Rough figures, taken from calculations and perturbed at random.

Q: What is the approximate HSE06 hybrid DFT binding energy Eb for neutral defects (energy cost of separating the pair) for Ga on In's site next to a vacancy of O in bixbyite In2O3 (Ia-3)? A: 0.5 eV.
For reference, the approximate PBE0 trap level Et − Ev (0/1+) for F on O's site next to La on Hf's site in HfO2 (Pca21) is about 1.14 eV.
Estimated trap level Et − Ev (3−/2−) for the La-Ti pair (La_Hf–Ti_Hf) in HfZrO4 (hafnium zirconium oxide) (Pc, No. 7, an ordered alloy) (approximate PBE0): 5.98 eV.
The binding energy Eb for neutral defects (energy cost of separating the pair) that approximate HSE06 hybrid DFT assigns to the N-vacancy pair (N_O–V_O) in m-HfO2 is about 3.2 eV.
Note on single-layer BiOBr in contact with Cu(111): unrelaxed separation energy per unit area with approximate r2SCAN+rVV10 is 0.27 J m⁻².
Note on the O-Si pair (O_N–Si_N) in beta-Si3N4 (remark: the host may rearrange around O_N(0)): binding energy Eb for neutral defects (energy cost of separating the pair) with approximate HSE06 hybrid DFT is about 1.78 eV.
The approximate r2SCAN meta-GGA functional places the migration energy (Em) parallel to [0 0 1] for diffusion of Zr-site Ge via Zr vacancies in monoclinic ZrO2 (charge state -4) at 3.27 eV.
Approximate r2SCAN meta-GGA vacancy formation energy (Evf) for diffusion of Au-site Ti via Au vacancies in fcc Au: about 0.4 eV.
When I in an hcp Co matrix (T = 700 K) is treated with approximate r2SCAN meta-GGA, the segregation energy at the most favorable site is -0.55 eV.
The approximate HSE06 hybrid DFT result for the relative energy (Si site in the 3rd Si atomic layer vs. main interface site) of Te in place of Ge or Si at the interface of Ge on Si(111) (1.95×10¹⁴ per cm²) is about 0.02 eV.
As for a Ti dopant on a W site (Ti_W) in 2H-WSe2, the trap level Et − Ev (1−/0) with approximate r2SCAN meta-GGA comes out at 0.10 eV.
Using approximate r2SCAN meta-GGA, we find that the highest transition-state energy among solute hops for Bi migration by the vacancy mechanism in Ge (Fd-3m, diamond-cubic, on Ge's site, paired with a vacancy of Ge, charge -2, unpaired electrons: 1) (remark: At the lowest form or the saddle a carrier is only weakly bound, and spreads over much of the supercell; The program warned of excitonic_instability at the lowest form or on the highest hop, so an electronic state may not be the lowest) is 0.36 eV.
Using approximate r2SCAN meta-GGA, we find that the trap level Et − Ev (7−/5−) for the La-W pair (La_Zr–W_Hf) in HfZrO4 (hafnium zirconium oxide) (Pc, No. 7, an ordered alloy) (remark: some electrons of La_Zr–W_Hf(-5) may be the host's own; La_Zr–W_Hf(-5) may not be converged; La_Zr–W_Hf(-7) may not be converged; some electrons of La_Zr–W_Hf(-7) may be the host's own; the host may rearrange around La_Zr–W_Hf(-7)) is 4.93 eV.
Result for diffusion of Ru-site Zr via Ru vacancies in hcp Ru, approximate r2SCAN meta-GGA level, Q (diffusion): 4.62 eV.
Based on approximate HSE06 (Ansatz, unrelaxed, k points: 2), the electron barrier height shift for sample 3 of the contact of amorphous Ni0.50Si0.50 on silicon with Si replaced by B at plane 2, site 2 (4 Si neighbours) is estimated at about 0.43 eV.
For the Q (diffusion) for diffusion of Al-site Pt via Al vacancies in fcc Al, the approximate r2SCAN meta-GGA value is about 1.7 eV.
